According to ML-r²SCAN, quasi-harmonic to first order, Y2Si5 (space group P-62m) has a r²SCAN orientation-averaged coefficient of linear thermal expansion at 300 K of 14.4 ppm/°C. At the ML-r²SCAN, quasi-harmonic to first order level, cadmium selenide (space group P63mc) shows a r²SCAN orientation-averaged coefficient of linear thermal expansion at 300 K of 4.0 ppm/°C. At the ML-r²SCAN, quasi-harmonic to first order level, VMoC (space group Pmn21) shows a r²SCAN orientation-averaged coefficient of linear thermal expansion at 300 K of 5.3 ppm/°C. At the ML-r²SCAN, quasi-harmonic to first order level, Ba3Ge6O12N2 (space group P1) shows a r²SCAN orientation-averaged coefficient of linear thermal expansion at 300 K of 8.6 ppm/°C. At the ML-r²SCAN+rVV10, quasi-harmonic to first order level, MnBi2 (space group Pnnm) shows a r²SCAN orientation-averaged coefficient of linear thermal expansion at 300 K of 16.7 ppm/°C. According to ML-r²SCAN, quasi-harmonic to first order, MnPN2 (space group P63/mmc) has a r²SCAN orientation-averaged coefficient of linear thermal expansion at 300 K of 7.1 ppm/°C. According to ML-r²SCAN, Pd9Cu2Ag (space group P4/mmm) has a mean linear CTE at 300 K of 13.1 ppm/°C. At the ML-r²SCAN, quasi-harmonic to first order level, AcMn2BiO7 (space group C2/m) shows a r²SCAN orientation-averaged coefficient of linear thermal expansion at 300 K of 7.1 ppm/°C. At the ML-r²SCAN, quasi-harmonic to first order level, MgIrPtZn (space group F-43m) shows a r²SCAN orientation-averaged coefficient of linear thermal expansion at 300 K of 10.5 ppm/°C. According to ML-r²SCAN, Ba2LaW2N6 (space group Pmma) has a mean linear CTE at 300 K of 8.7 ppm/°C. At the ML-r²SCAN level, Cr3Al2Ge4 (space group I4/mmm) shows a mean linear CTE at 300 K of 15.9 ppm/°C. At the ML-r²SCAN+rVV10, quasi-harmonic to first order level, Ba2MnP2 (space group Ibam) shows a r²SCAN orientation-averaged coefficient of linear thermal expansion at 300 K of 12.5 ppm/°C. At the ML-r²SCAN, quasi-harmonic to first order level, Pd7F2 (space group Cmcm) shows a r²SCAN orientation-averaged coefficient of linear thermal expansion at 300 K of 14.2 ppm/°C. According to ML-r²SCAN, quasi-harmonic to first order, LaTiSi6W4BrO27 (space group P-1) has a r²SCAN orientation-averaged coefficient of linear thermal expansion at 300 K of 4.2 ppm/°C. At the ML-r²SCAN, quasi-harmonic to first order level, SrScInS4 (space group I-4) shows a r²SCAN orientation-averaged coefficient of linear thermal expansion at 300 K of 10.8 ppm/°C. According to ML-r²SCAN, quasi-harmonic to first order, BeWN2 (space group R3m) has a r²SCAN orientation-averaged coefficient of linear thermal expansion at 300 K of 4.9 ppm/°C. According to ML-r²SCAN, AgGaTeS (space group I212121) has a mean linear CTE at 300 K of 7.5 ppm/°C. According to ML-r²SCAN, quasi-harmonic to first order, MgCuAl (space group P63mc) has a r²SCAN orientation-averaged coefficient of linear thermal expansion at 300 K of 16.8 ppm/°C. At the ML-r²SCAN, quasi-harmonic to first order level, SmTm9Bi2Pt2Sn7Ge2RuO42 (space group C2/m) shows a r²SCAN orientation-averaged coefficient of linear thermal expansion at 300 K of 7.8 ppm/°C. At the ML-r²SCAN level, Y4PTe3 (space group I4/mmm) shows a mean linear CTE at 300 K of 12.8 ppm/°C. At the ML-r²SCAN level, Zr6Si2Rh (space group P42/mnm) shows a mean linear CTE at 300 K of 7.5 ppm/°C. According to ML-r²SCAN, quasi-harmonic to first order, Y3SbO7 (space group C2221) has a r²SCAN orientation-averaged coefficient of linear thermal expansion at 300 K of 5.1 ppm/°C. At the ML-r²SCAN level, Mg2InTaN4 (space group I-42m) shows a mean linear CTE at 300 K of 3.8 ppm/°C. At the ML-r²SCAN, quasi-harmonic to first order level, Ti9AlCrGa6Co5 (space group Amm2) shows a r²SCAN orientation-averaged coefficient of linear thermal expansion at 300 K of 10.1 ppm/°C. At the ML-r²SCAN level, Sc3IrW2C5 (space group P2/m) shows a mean linear CTE at 300 K of 5.9 ppm/°C. At the ML-r²SCAN+rVV10 level, Bi2OSe2 (space group P4/nmm) shows a mean linear CTE at 300 K of 15.3 ppm/°C. At the ML-r²SCAN level, Zr2Pt (space group I4/mcm) shows a mean linear CTE at 300 K of 9.0 ppm/°C. According to ML-r²SCAN, CrMo (space group Fd-3m) has a mean linear CTE at 300 K of 6.7 ppm/°C. According to ML-r²SCAN, quasi-harmonic to first order, ZrTiBiAsN (space group P-4) has a r²SCAN orientation-averaged coefficient of linear thermal expansion at 300 K of 9.4 ppm/°C. According to ML-r²SCAN, quasi-harmonic to first order, CaMn3P2 (space group C2/m) has a r²SCAN orientation-averaged coefficient of linear thermal expansion at 300 K of 15.1 ppm/°C. At the ML-r²SCAN, quasi-harmonic to first order level, ZrTc3Ge2 (space group C2/m) shows a r²SCAN orientation-averaged coefficient of linear thermal expansion at 300 K of 7.3 ppm/°C. At the ML-r²SCAN, quasi-harmonic to first order level, Fe3RuP4 (space group Pm) shows a r²SCAN orientation-averaged coefficient of linear thermal expansion at 300 K of 9.0 ppm/°C.